Estimated by a model fitted to DFT

- film of cubic V(100) on W(110) (Im-3m): estimated r2SCAN+rVV10 ideal work of separation (W_sep) 5.12 J/m²
- film of cubic LaMg2(111) on monoclinic SrAl4O7(100): estimated r2SCAN+rVV10 (remark: this method failed a lab check: work of separation) ideal work of separation (W_sep) 1.17 J/m²
- P63mc CdS(11-20) on Pm-3m CsPbF3(110): estimated r2SCAN+rVV10 ideal work of separation (W_sep) 0.41 J/m²
- film of cubic Ir2P(110) on tetragonal CdZnTe2(100) [zincblende (110)]: estimated r2SCAN+rVV10 (remark: this method failed a lab check: work of separation) ideal work of separation (W_sep) 1.52 J/m²
- film of cubic ScPd3(100) on cubic Yb(110): estimated r2SCAN+rVV10 ideal work of separation (W_sep) 2.74 J/m²
- film of cubic VN(100) on tetragonal ZrH2(101): estimated r2SCAN+rVV10 ideal work of separation (W_sep) 2.13 J/m²
- film of hexagonal LiPd(10-10) on tetragonal ZnSnP2(110): estimated r2SCAN+rVV10 (remark: this method failed a lab check: work of separation) ideal work of separation (W_sep) 2.36 J/m²
- film of hexagonal MnSb(10-11) on cubic NaF(100): estimated r2SCAN+rVV10 (remark: this method failed a lab check: work of separation) ideal work of separation (W_sep) 0.37 J/m²
- film of orthorhombic VB(010) on rhombohedral HgIn(11-20): estimated r2SCAN+rVV10 ideal work of separation (W_sep) 2.85 J/m²
- Bi(0001)/Si-terminated RuSi(111) stack: estimated r2SCAN+rVV10 (remark: this method has passed no lab check, and failed one on pairs that react) separation work 0.87 J/m²
- P-3m1 Ta2C(01-11) on F-43m TiPtSn(110): estimated r2SCAN+rVV10 (remark: this method failed a lab check: work of separation) ideal work of separation (W_sep) 3.11 J/m²
- film of hexagonal MoSe2(0001) on rhombohedral RbErO2(0001): estimated r2SCAN+rVV10 ideal work of separation (W_sep) 0.3 J/m²
- film of cubic LaBi(100) on tetragonal ZnF2(100): estimated r2SCAN+rVV10 (remark: this method failed a lab check: work of separation) ideal work of separation (W_sep) 1.09 J/m²
- film of cubic VRh3(100) on cubic Ra(110): estimated r2SCAN+rVV10 ideal work of separation (W_sep) 2.24 J/m²
- film of cubic BaNbO3(100) on cubic NbO(100): estimated r2SCAN+rVV10 ideal work of separation (W_sep) 4.92 J/m²
- film of orthorhombic Cu3Al(001) on rhombohedral MgPdF6(0001): estimated r2SCAN+rVV10 (remark: this method failed a lab check: work of separation) ideal work of separation (W_sep) 4.6 J/m²
- film of cubic TmMg(110) on orthorhombic V6Si5(011): estimated r2SCAN+rVV10 ideal work of separation (W_sep) 2.83 J/m²
- P3121 Te(10-10) on F-43m LuNiSb(110): estimated r2SCAN+rVV10 ideal work of separation (W_sep) 1.49 J/m²
- film of hexagonal RhTe(10-11) on trigonal Sm2O2S(0001): estimated r2SCAN+rVV10 (remark: this method failed a lab check: work of separation) ideal work of separation (W_sep) 0.86 J/m²
- P63/mmc C(0001) on P63/mmc GaSe(0001): estimated r2SCAN+rVV10 (remark: this method failed a lab check: work of separation) ideal work of separation (W_sep) 0.3 J/m²
- film of orthorhombic YSi(010) on cubic CaF2(110): estimated r2SCAN+rVV10 (remark: this method failed a lab check: work of separation) ideal work of separation (W_sep) 1.1 J/m²
- Sn(100)/Nb2O5(110) stack: estimated r2SCAN+rVV10 (remark: this method failed a lab check: a work of adhesion's change between two substrates) separation work 0.59 J/m²
- film of cubic CdS(110) on tetragonal CdSiAs2(101): estimated r2SCAN+rVV10 ideal work of separation (W_sep) 0.61 J/m²
- film of orthorhombic NiGe(001) on orthorhombic Hf3AlN(001): estimated r2SCAN+rVV10 ideal work of separation (W_sep) 3.16 J/m²
- Fm-3m NdSe(100) on I4/m Ti4O5(100): estimated r2SCAN+rVV10 ideal work of separation (W_sep) 1.74 J/m²
- film of orthorhombic RuSb2(010) on cubic NaCl(110): estimated r2SCAN+rVV10 ideal work of separation (W_sep) 0.26 J/m²
- film of hexagonal YSi2(10-11) on cubic LuMg(100): estimated r2SCAN+rVV10 ideal work of separation (W_sep) 2.55 J/m²
- R3m ZrCl2(0001) on R-3m BaTiF6(01-12): estimated r2SCAN+rVV10 ideal work of separation (W_sep) 0.23 J/m²
- film of tetragonal LaCuOSe(101) on cubic SrTiO3(100): estimated r2SCAN+rVV10 ideal work of separation (W_sep) 1.51 J/m²
- film of rhombohedral Ti8C5(01-15) on cubic NbFeSb(110): estimated r2SCAN+rVV10 (remark: this method failed a lab check: work of separation) ideal work of separation (W_sep) 2.66 J/m²
- film of hexagonal Ru(0001) on orthorhombic RuB2(100): estimated r2SCAN+rVV10 ideal work of separation (W_sep) 4.54 J/m²
- Rh(001)/MgF2(100) stack: estimated r2SCAN+rVV10 (remark: this method failed a lab check: a work of adhesion's change between two substrates) separation work 0.56 J/m²